Crystal; Symmetry; Theory; Atomization energy per atom [eV atom⁻¹]
Ca3Nb4(BF4)2F24; P3; ML-r²SCAN+rVV10; 5.33